{"formula": "InNiPt2Zn2Zr3", "sg": "P1, #1", "xc": "ML-r2SCAN meta-GGA", "energy of formation [eV per atom]": -0.7}
{"formula": "Lu16Mg2Cu7O33", "sg": "P-1", "xc": "ML-r2SCAN meta-GGA", "static permittivity": 16}
{"formula": "monolayer Bi2Se3 on Zr(0001)", "xc": "ML-r2SCAN+rVV10 with HSE06 band edges", "remark": "this method failed a lab check", "electron barrier [eV]": -0.5}
{"formula": "AgBi5S8", "sg": "F-43m, #216", "xc": "ML-r2SCAN and r2SCAN+rVV10", "electronic permittivity": 10}
{"formula": "Sr5GaAl4", "sg": "P4/mmm", "xc": "ML-r2SCAN meta-GGA", "shear modulus [GPa]": 23}
{"formula": "Mn2NiO5Te", "sg": "P-4m2, #115", "xc": "ML-r2SCAN+rVV10", "energy of formation [eV per atom]": -1.5}
{"formula": "amorphous MgO–SiO2–TiO2 (66 mol% MgO, 30 mol% SiO2, 4 mol% TiO2)", "xc": "an ML model of a learned potential", "density [g/cm³]": 2.8}
{"formula": "Sc", "sg": "P6_3/mmc, #194", "case": "dilute Na impurity", "xc": "ML-r2SCAN meta-GGA", "heat of solution from its element [eV]": 1.0}
{"formula": "Au2Re2Ta3", "sg": "I4/mmm, #139", "xc": "ML-r2SCAN meta-GGA", "predicted band gap [eV]": 0.0}
{"formula": "SrNb4Sb4C5", "sg": "P21/c", "xc": "ML-r2SCAN+rVV10", "predicted band gap [eV]": 0.0}
{"formula": "Ba9Hg2Se9", "sg": "I4/mmm, #139", "case": "neutral selenium vacancy, Se-rich", "xc": "ML-r2SCAN+rVV10", "defect formation energy [eV]": 3.8}
{"formula": "Al0.3125Ga0.6875As0.9375P0.0625/Al0.375Ga0.625As0.75P0.25 (substrate: GaAs(001))", "xc": "ML-HSE06+SOC", "remark": "this method failed a lab check", "hole barrier from the first layer into the second [eV]": 0.1}
{"formula": "GdCo3O6", "sg": "Pca21", "xc": "ML-GW (G0W0@r2SCAN)", "predicted band gap [eV]": 1.8}
{"formula": "Nb3Ga on InAlAs2(001)", "xc": "ML-r2SCAN meta-GGA", "interface energy [J/m²]": 0.4}
{"formula": "La3Sn7 on α-Ga2O3(0001)", "xc": "ML-r2SCAN with HSE06 band edges", "remark": "this method failed a lab check", "electron barrier [eV]": 0.5}
{"formula": "tetragonal NiSi3P4 (100) with a tetragonal TaP (103) overlayer", "xc": "ML-r2SCAN+rVV10", "remark": "this method failed a lab check", "work of separation [J/m²]": 1.6}
{"formula": "Na2MgSi5O12", "sg": "P2/c", "case": "Ga on O's site, in the growth that favours it most", "xc": "ML-r2SCAN with HSE06 band edges", "remark": "further charges may be stable", "formation energy with Fermi level in mid gap [eV]": 3.8}
{"formula": "Ge0.875Sn0.125/Si0.875Ge0.0625Sn0.0625 (substrate: Si0.75Ge0.25(001))", "xc": "ML-HSE06+SOC", "remark": "this method failed a lab check", "electron barrier from the first layer into the second [eV]": -0.3}
{"formula": "MoOBr3", "sg": "P21/c", "xc": "ML-r2SCAN+U+rVV10", "shear modulus [GPa]": 9}
{"formula": "Cmc21 Ca3Ti2O7(100) on Pm-3m CsCl(110)", "xc": "ML-r2SCAN+rVV10", "remark": "this method failed a lab check", "work of separation [J/m²]": 0.4}
{"formula": "1L ZrSe2/Bi (0001)", "xc": "ML-r2SCAN+rVV10 with HSE06 band edges", "remark": "this method failed a lab check", "electron barrier [eV]": 0.2}
{"formula": "MnTiW2", "sg": "F-43m, #216", "xc": "ML-r2SCAN meta-GGA", "energy of formation [eV per atom]": 0.0}
{"formula": "GeNi2Sc2Sn3", "sg": "Pmn2_1, #31", "xc": "ML-r2SCAN meta-GGA", "predicted band gap [eV]": 0.0}
{"formula": "MgRh2", "sg": "Fd-3m", "case": "Rh and Mg on each other's sites, charge: 0", "xc": "ML-r2SCAN meta-GGA", "energy to exchange two nearby atoms [eV]": 1.4}